Estimates for ideal, clean interfaces

## monoclinic NbSb$_2$(20-1) on cubic ZnTe(110)
ML-predicted r2SCAN+rVV10 results
remark: this method failed a lab check: work of separation
work of separation: 0.4 J/m²